Mg6S2SeTe3 [C2/m, #12], (131)-oriented surface, from the bulk band edges by ML-r2SCAN+rVV10 => IP 4.7 eV
Cu2HfS2Se [C2/m, #12] by ML-HSE => estimated bandgap 1.5 eV
AlxGa1−xSb (x = 0.25)/In0.25Al0.5625Ga0.1875As grown on GaP0.6875Sb0.3125(001) by ML-HSE06 with spin–orbit coupling (remark: this method failed a lab check) => conduction band offset ΔEc (positive if lower in Al0.25Ga0.75Sb) 0.1 eV
BrCuI3In [P1, #1] by ML-r²SCAN => optical dielectric constant calculated with r2SCAN 4.7